Output of a DFT surrogate for known or invented materials (not first-principles results)

Calculations on zirconium molybdenum tungsten oxide (Zr$_{10}$Mo$_3$W$_2$O$_{30}$) (C2/m, no. 12) with ML-r2SCAN+U yield a bulk modulus B of 217 GPa.

With ML-r2SCAN meta-GGA, we obtain for BaMn2P2 (I4/mmm) (remark: without LO-TO splitting) a highest Γ-point phonon frequency of 308 cm⁻¹.